| Crystal | Space group | System | Method | Remark | Result |
|---|---|---|---|---|---|
| orthorhombic Gd$_2$S$_2$BrCl | Pmm2 | - | ML-r2SCAN+rVV10 | - | electron effective mass 3.4 m_e |
| β-Al$_{0.75}$Ga$_{1.25}$O$_3$/β-Al$_{1.5}$Ga$_{0.5}$O$_3$ on β-Ga$_2$O$_3$(010) | - | - | an ML model of a dielectric-dependent hybrid + spin-orbit coupling | this method failed a lab check | valence-band offset (β-Al$_{0.75}$Ga$_{1.25}$O$_3$ minus β-Al$_{1.5}$Ga$_{0.5}$O$_3$) 0.15 eV |
| tetragonal Mg$_2$CdTe$_3$ | P4$_2$/mmc | tellurium-on-magnesium antisite defect | ML-hybrid DFT (HSE06) | further charges may be stable | (+/0) level relative to the valence band maximum 0.65 eV |
| rhombohedral Ba$_3$N$_2$ (barium nitride) | R-3c | - | ML-hybrid DFT (HSE06) | - | estimated band gap 0.78 eV |
| LaAl$_{0.75}$Sc$_{0.25}$O$_3$/LaAl$_{0.25}$In$_{0.75}$O$_3$ on LaAl$_{0.5}$Ga$_{0.5}$O$_3$(001) | - | - | an ML model of a dielectric-dependent hybrid + spin-orbit coupling | this method failed a lab check | valence-band offset (LaAl$_{0.75}$Sc$_{0.25}$O$_3$ minus LaAl$_{0.25}$In$_{0.75}$O$_3$) -0.31 eV |
| TbRh₂Sb₂ | I4/mmm, tetragonal | (0 0 1) slab | ML-DFT (r2SCAN) | - | electron work function 3.13 eV |
| zinc-tellurium glass (28 at.% Zn and 72 at.% Te) | - | - | ML-r2SCAN+rVV10 | a learned potential made the glass | E 25.0 GPa |
| B$_{29.3}$Bi$_{8.7}$Li$_{3.3}$O$_{58.7}$ glass | - | - | ML-r2SCAN with HSE06's shift | a learned potential made the glass; this method failed a lab check | estimated band gap energy by the Tauc method 4.64 eV |
| Sc2S3 | Pnma | (100) surface | ML-DFT (r2SCAN) | - | IP 6.46 eV |
| Zr5AgIn4 | P4/mmm | neutral In vacancy, In-rich | ML-DFT (r2SCAN) | - | E$_{form}$ 2.55 eV |
| BeRu/a-ZrO$_2$ | - | - | ML-DFT (r2SCAN) | a learned potential made the glass | rigid work of separation 3.01 J m-2 |
| LaInO3/BaSn0.5Ge0.5O3 on PbSnO3(001) | - | - | an ML model of a dielectric-dependent hybrid + spin-orbit coupling | this method failed a lab check | valence-band offset (LaInO$_3$ minus BaSn$_{0.5}$Ge$_{0.5}$O$_3$) 0.25 eV |
| P-4m2 InGaAs2(100) [zincblende (110)] on P4/nmm LaCuOS(001) | - | - | ML-r2SCAN+rVV10 | this method failed a lab check | work of interfacial separation 1.04 J m-2 |
| orthorhombic NbNiSb | Amm2 | - | ML-DFT (r2SCAN) | without LO-TO splitting | highest phonon wavenumber at q = 0 (without LO–TO splitting) 263 cm⁻¹ |
| cubic Li$_2$Pt$_3$P(110) surface | P4$_3$32 | - | ML-DFT (r2SCAN) | - | surface formation energy 1.16 J m-2 |
| hexagonal Y$_5$Cu$_4$As$_4$W$_3$Cl$_2$O$_9$ | P-6m2 | - | ML-DFT (r2SCAN) | - | bulk modulus B 88 GPa |